All results below come from a machine-learned surrogate that estimates what the named method would give; none is a calculation or measurement. Some random noise has been added.

For the nearest-neighbour configuration of Ta on the Zn sublattice and Sc occupying one Zn site in zinc-blende ZnTe (remark: all defects neutral), we find the surrogate HSE06 pairwise binding energy to be about 0.88 eV.
The short answer is that the surrogate HSE06 association energy (energy released on pairing, with all species neutral) for one O atom in an interstitial position and a single Sc atom replacing Al in adjacent positions in the AlAs (F-43m) lattice is 0.9 eV.
Surrogate HSE06 predicts the defect-defect binding energy for the 1NN complex of the Be_Sc substitutional defect with interstitial Ti in Sc2O3 (Ia-3) (remark: all defects neutral) to be 6.4 eV.
Property: binding energy (drop in energy from two distant neutral defects to one neutral pair); system: Zr at a site normally held by Ti and Pd on the Ti sublattice in adjacent positions in the rutile TiO2 lattice; surrogate HSE06 value: 0.67 eV.
For an interstitial O atom adjacent to an empty O lattice site in bixbyite In2O3, we find the surrogate HSE06 pair binding strength (energy by which the neutral pair lies below its separate neutral constituents) to be 4.60 eV.
The surrogate HSE06 prediction for the defect-pair binding energy (all species neutral, positive for attraction) of Sb occupying one Cd site paired with the Se_Te substitutional defect at nearest-neighbour distance in CdTe is 0.4 eV.
For a complex of the Cu_La substitutional defect and the O monovacancy at nearest-neighbour separation in La2O3 (P-3m1), the binding energy (drop in energy from two distant neutral defects to one neutral pair) expected from surrogate HSE06 is about 5.07 eV.
The surrogate HSE06 prediction for the binding energy (energy released when two neutral defects form a neutral pair) of an extra S atom between lattice sites with vanadium on the W sublattice as its nearest neighbour in bulk 2H-WSe2 is -0.1 eV.
Note on the 1NN complex of interstitial H with Nb at a site normally held by Si in β-Si3N4: neutral-state binding energy with surrogate HSE06 is about 1.1 eV.
[surrogate HSE06] The neutral-pair binding energy (positive when the pair is more stable than its separate neutral parts) for an extra Zr atom between lattice sites next to Au on the Y sublattice in Y2O3 (Ia-3) is 8.1 eV.
Question: For the 1NN complex of the Al_i defect with a vacancy left by a missing O atom in bixbyite Sc2O3, what is the neutral-pair binding energy in surrogate HSE06? Answer: 1.4 eV.
Next is an extra vanadium atom between lattice sites with Na on the Hf sublattice as its nearest neighbour in HfSiO4 (I41/amd), where surrogate HSE06 puts the pairing energy (isolated neutral defects minus neutral pair, positive if bound) at about 9.24 eV.
Evaluating the neutral binding energy (referenced to the two isolated neutral defects, positive if pairing is favoured) for the H_i defect with F at an interstitial site as its nearest neighbour in ZrSiO4 (I41/amd) with surrogate HSE06 gives about 5.1 eV.
Q: What is the surrogate HSE06 pair binding energy (neutral charge states, negative if unbound) for a pair of adjacent defects in monolayer WSe2 comprising one Sb atom in place of a host Se atom and C substituting for Se? A: about 0.94 eV.
